Learned estimates of DFT results:

bilayer In2Te5 (group 15) was studied in ML-r²SCAN+rVV10 (remark: this method failed a lab check), where its work of separation equals 0.28 J/m².
Within ML-r²SCAN+rVV10, two-layer WSe₂ (3R polytype) (remark: this method failed a lab check) is found to have a work of separation of 0.35 J/m².
NbFe₂Te₂ (2L) was studied in ML-r²SCAN+rVV10 (remark: this method failed a lab check), where its work of separation equals 0.37 J/m².
Within ML-r²SCAN+rVV10, bilayer TlGeTe (remark: this method failed a lab check) is found to have a work of separation of 0.32 J/m².
Within ML-r²SCAN+rVV10, ZnSeO₃(H₂O) (2L) (remark: this method failed a lab check) is found to have a work of separation of 0.27 J/m².
Within ML-r²SCAN+rVV10, VC₄S₄F(H₂S)₂ (2L) (remark: this method failed a lab check) is found to have a work of separation of 0.24 J/m².
Within ML-r²SCAN+rVV10, bilayer BeBi2S4 (remark: this method failed a lab check) is found to have a work of separation of 0.34 J/m².
bilayer Ta4Co2PdSe12 was studied in ML-r²SCAN+rVV10 (remark: this method failed a lab check), where its work of separation equals 0.34 J/m².
bilayer AgNH3I was studied in ML-r²SCAN+rVV10 (remark: this method failed a lab check), where its work of separation equals 0.30 J/m².
ReSeS (2L) was studied in ML-r²SCAN+rVV10 (remark: this method failed a lab check), where its work of separation equals 0.33 J/m².
bilayer TaCa2Te2 was studied in ML-r²SCAN+rVV10 (remark: this method failed a lab check), where its work of separation equals 0.35 J/m².
LiAuI₄ (2L) was studied in ML-r²SCAN+rVV10 (remark: this method failed a lab check), where its work of separation equals 0.25 J/m².
bilayer FeOI was studied in ML-r²SCAN+rVV10 (remark: this method failed a lab check), where its work of separation equals 0.26 J/m².
BaCNSeCl(H₂O) (2L) was studied in ML-r²SCAN+rVV10 (remark: this method failed a lab check), where its work of separation equals 0.52 J/m².
Within ML-r²SCAN+rVV10, Os₃S₂ (2L) (remark: this method failed a lab check) is found to have a work of separation of 0.47 J/m².
VCl₂ (2L) was studied in ML-r²SCAN+rVV10 (remark: this method failed a lab check), where its work of separation equals 0.20 J/m².
Ti₅P₂Te₄ (2L) was studied in ML-r²SCAN+rVV10 (remark: this method failed a lab check), where its work of separation equals 0.38 J/m².
Within ML-r²SCAN+rVV10, CuI (2L) (remark: this method failed a lab check) is found to have a work of separation of 0.26 J/m².
Within ML-r²SCAN+rVV10, bilayer InTe (remark: this method failed a lab check) is found to have a work of separation of 0.23 J/m².
Within ML-r²SCAN+rVV10, HfNCl (2L) (remark: this method failed a lab check) is found to have a work of separation of 0.25 J/m².
Y₂PBr₂ (2L) was studied in ML-r²SCAN+rVV10 (remark: this method failed a lab check), where its work of separation equals 0.22 J/m².
Within ML-r²SCAN+rVV10, As₂SO₆ (2L) (remark: this method failed a lab check) is found to have a work of separation of 0.31 J/m².
InSe (2L) was studied in ML-r²SCAN+rVV10 (remark: this method failed a lab check), where its work of separation equals 0.24 J/m².